Approximate values: calculated results with some random noise added.

For monolayer PtTe$_{2}$ stacked on monolayer PtS$_{2}$ (remark: this method failed a lab check: barrier for holes), the ΔE$_{v}$ (PtS$_{2}$ relative to PtTe$_{2}$) at the approximate r²SCAN+rVV10 with HSE06 band edges level of theory is about -2.8 eV.
This section concerns monolayer BiOI stacked on monolayer WSi$_{2}$N$_{4}$ (remark: this method failed a lab check: barrier for holes), whose ΔE$_{v}$ (WSi$_{2}$N$_{4}$ relative to BiOI) in approximate r²SCAN+rVV10 with HSE06 band edges is about 0.78 eV.
Note that the approximate r²SCAN+rVV10 with HSE06 band edges ΔE$_{v}$ (InSe relative to SnSe$_{2}$) for monolayer SnSe$_{2}$ stacked on monolayer InSe (remark: this method failed a lab check: barrier for holes) is -0.2 eV.
The entry for monolayer PbO stacked on monolayer SiH (remark: this method failed a lab check: barrier for holes) records the approximate r²SCAN+rVV10 with HSE06 band edges ΔE$_{v}$ (SiH relative to PbO) as about 0.0 eV.
Turning to monolayer CaFI stacked on monolayer HfS$_{2}$ (remark: this method failed a lab check: barrier for holes), the approximate r²SCAN+rVV10 with HSE06 band edges ΔE$_{v}$ (HfS$_{2}$ relative to CaFI) amounts to 0.26 eV.
We report the approximate r²SCAN+rVV10 with HSE06 band edges ΔE$_{v}$ (HfSSe relative to PtSeTe) for monolayer PtSeTe stacked on monolayer HfSSe (remark: unreliable, as it has next to no gap; this method failed a lab check: barrier for holes) as about -1.55 eV.
Evaluating the ΔE$_{v}$ (MoTeSe relative to CaI$_{2}$) for monolayer CaI$_{2}$ stacked on monolayer MoTeSe (remark: this method failed a lab check: barrier for holes) with approximate r²SCAN+rVV10 with HSE06 band edges gives 1.20 eV.
